Surrogate-model predictions

At the surrogate r2SCAN+rVV10 level, the Ta<sub>2</sub>Si(101)–Y(0001) interface (remark: this method has passed no lab check, and failed one on pairs that react) shows a work of separation of 3.25 J m⁻².